Estimated by a model fitted to DFT

WSi2(001) grown on Mo3Te4(10-11) was studied in ML-estimated r²SCAN+rVV10, where its work of separation equals 1.21 J/m^2.
Within ML-estimated r²SCAN+rVV10, I4/mmm NbPd3(001) on I4/mcm Zr2Ni(110) is found to have a work of separation of 4.14 J/m^2.
Within ML-estimated r²SCAN+rVV10, P42/ncm AuBr(001) on P42/mnm SnO2(101) is found to have a work of separation of 0.31 J/m^2.
Within ML-estimated r²SCAN+rVV10, SrRuO3(100) grown on CsCl(110) (remark: this method failed a lab check: work of separation) is found to have a work of separation of 0.88 J/m^2.
YPt3(100) grown on NiF2(100) was studied in ML-estimated r²SCAN+rVV10 (remark: this method failed a lab check: work of separation), where its work of separation equals 1.09 J/m^2.
Within ML-estimated r²SCAN+rVV10, Os(10-11) grown on ScRh3(100) is found to have a work of separation of 5.64 J/m^2.
Within ML-estimated r²SCAN+rVV10, HfIr3(100) grown on PtGe2(110) is found to have a work of separation of 3.99 J/m^2.
CoPt(101) grown on TaSi2(0001) was studied in ML-estimated r²SCAN+rVV10, where its work of separation equals 4.69 J/m^2.
Within ML-estimated r²SCAN+rVV10, Nb5Se4(110) grown on Rh2P(100) is found to have a work of separation of 2.68 J/m^2.
DyH2(111) grown on Zr2Se(010) was studied in ML-estimated r²SCAN+rVV10, where its work of separation equals 1.8 J/m^2.
TaB2(0001) grown on Na(111) was studied in ML-estimated r²SCAN+rVV10, where its work of separation equals 1.54 J/m^2.
Within ML-estimated r²SCAN+rVV10, Nb(110) grown on ScAlN2(010) [wurtzite (10-10)] (remark: this method failed a lab check: work of separation) is found to have a work of separation of 2.48 J/m^2.
Nb2B3(010) grown on hexagonal MoS2(0001) was studied in ML-estimated r²SCAN+rVV10 (remark: this method failed a lab check: work of separation), where its work of separation equals 1.6 J/m^2.
PtSi(011) (MnP type) covered by Ca(001) was studied in ML-estimated r²SCAN+rVV10 (remark: this method has passed no lab check, and failed one on pairs that react), where its work of separation equals 2.46 J/m^2.
Within ML-estimated r²SCAN+rVV10, K2PtS2(011) grown on Bi2O2Se(101) is found to have a work of separation of 0.53 J/m^2.
Within ML-estimated r²SCAN+rVV10, Cmcm HfGe2(010) on Pa-3 PtP2(100) (remark: this method failed a lab check: work of separation) is found to have a work of separation of 2.77 J/m^2.